# Output of a DFT surrogate for known or invented materials

We ran ML-r2SCAN on SnNiCaSe2S2 [P4/nbm] and found that its shear modulus is 17.9 GPa.